Surrogate-model predictions

[surrogate r2SCAN+rVV10] BaMoO4(001) [I4_1/a] grown on KTaO3(110) [Pm-3m]: separation work = 0.82 J m⁻²
[surrogate r2SCAN+rVV10] P42/mnm MoO2(100) on I41/amd CaCrO4(110) (remark: this method failed a lab check: work of separation): separation work = 0.44 J m⁻²